Estimates for ideal, clean interfaces

Crystal  Theory  Remark  Ideal work of separation (W_sep) [J/m²]
Cu(110) deposited on Ca₂Sn(100)  ML-r²SCAN+rVV10  this method failed a lab check: work of separation  1.82
Ta₃B₂(110) deposited on Hf₂Ge(101)  ML-r²SCAN+rVV10  -  4.36
Li₂Se(110) deposited on Bi₂Se₃(0001)  ML-r²SCAN+rVV10  -  0.24
YPt₃(100) deposited on ScS(100)  ML-r²SCAN+rVV10  -  2.89